formula  symmetry  system  theory  remark  result
ZnCaSO  C2  -  ML-r²SCAN  -  static dielectric constant 10.5
Y4Si2Ge  P4mm  -  ML-r²SCAN  -  plasma frequency 1.59 eV
RuAlO4  P2/c  cadmium substituting for aluminum, at the defect's most favorable μ limit  ML-r2SCAN with HSE06 band edges  further charges may be stable  ΔH_f (E_F = E_VBM + E_g/2) 2.70 eV
Sr3AgGa  Cmcm  (110) surface  ML-r²SCAN  -  electron work function 2.59 eV